Surrogate-model predictions for real and hypothetical materials.

- Cu2MgSi4O12 (space group P-1, #2): ML-r2SCAN K_0 78 GPa
- CaCl2 (calcium dichloride) (space group R-3m, #166), (10-14) facet: ML-r2SCAN+D4 VBM depth below vacuum 7.6 eV
- two-layer Nb4P2IS12: ML-r2SCAN+rVV10 (remark: this method failed a lab check) work of adhesion 0.27 J m-2
- InP/Al0.6875Ga0.3125As0.25Sb0.75 on In0.625Al0.375As(001): ML-HSE06+SOC (remark: this method failed a lab check) valence-band edge of InP above that of Al0.6875Ga0.3125As0.25Sb0.75 -0.7 eV
- KMgBiSnO6 (space group F-43m, #216): ML-r2SCAN K_0 146 GPa
- C30H24N4O2 (space group P1, #1): ML-r2SCAN+rVV10 formation energy per atom 0.0 eV atom⁻¹
- LaAlO3/SrZrO3 heterojunction, (001) orientation, at the in-plane lattice constant of Ba0.5Pb0.5Sn0.5Ti0.5O3: an ML model of a dielectric-dependent hybrid+SOC (remark: this method failed a lab check) conduction-band edge of SrZrO3 above that of LaAlO3 0.1 eV
- P42/mnm MgF2(110) on R-3m CsICl2(10-11): ML-r2SCAN+rVV10 with HSE06 band edges valence-band edge of MgF2 above that of CsICl2 -4.2 eV
- P6_3/mmc La (0001) grown on Cmc2_1 Si2N2O (100): ML-r2SCAN+rVV10 (remark: this method failed a lab check) interfacial work of separation 3.7 J m-2
- Mo5N6 (space group P63/mcm): ML-HSE06 predicted E_g 0.0 eV
- Mn2Pt9As (space group P4/mmm), (100) surface: ML-r2SCAN work function φ 5.0 eV
- Fm-3m VN (100) grown on Pm-3m LaPb3 (100): ML-r2SCAN+rVV10 (remark: this method failed a lab check) interfacial work of separation 1.4 J m-2